Rough figures, taken from calculations and perturbed at random.

Modelling palladium diffusing interstitially in zinc oxide (singly positive, unpaired electrons: 1) with approximate r2SCAN, one finds that the migration barrier in the (0 0 1) plane is 0.0 eV.
Approximate r2SCAN predicts the Em (3D) for gallium diffusing interstitially in bixbyite scandia (singly positive) to be about 1.41 eV.
The Em (3D) that approximate r2SCAN assigns to La migration by the vacancy mechanism in In2O3 (Ia-3, bixbyite, on In's site, paired with a vacancy of In, charge -3) is 2.22 eV.
For calcium diffusing interstitially in zinc-blende boron arsenide (doubly positive), the approximate r2SCAN Em (3D) is about 2.3 eV.
Approximate HSE06 migration barrier in the (0 0 1) plane for vacancy-mediated titanium diffusion on the beryllium sublattice in wurtzite beryllium oxide (net charge 0): about 2.54 eV.
For vacancy-mediated oxygen diffusion on the carbon sublattice in diamond-cubic carbon (singly negative, unpaired electrons: 3) (remark: The lowest form's or the saddle's largest moves, in the smaller cell and then in HSE06, add up to over 0.8 Å, so HSE06's value is less sure; If the spin changes on the way, to 1 unpaired electrons, the barrier in r2SCAN could be as low as 4.81 eV; If the spin changes on the way, to 1 unpaired electrons, the barrier in HSE06 could be as low as 5.16 eV), the Em (3D) expected from approximate r2SCAN is about 4.99 eV.
Evaluating the Em (3D) for antimony diffusing interstitially in garnet YAG (net charge +5) (remark: In r2SCAN a form with the displaced host atom further from the guest, or the host further rearranged, lies up to 0.6 eV below the lowest compact form) with approximate HSE06 gives about 2.4 eV.
Using approximate r2SCAN, we find that the Em (3D) for potassium diffusing interstitially in anatase titanium dioxide (singly positive) is 0.97 eV.
Note on argon diffusing interstitially in wurtzite beryllium oxide (net charge 0): Em (3D) with approximate HSE06 is about 1.03 eV.
The short answer is that the approximate r2SCAN Em (3D) for vacancy-mediated copper diffusion on the tantalum sublattice in rock-salt tantalum carbide is about 4.03 eV.
Property: migration energy barrier along the [0 0 1] direction; system: Ag migration by the interstitial mechanism in Si2N2O (Cmc21, orthorhombic, charge +1); approximate r2SCAN value: 0.20 eV.
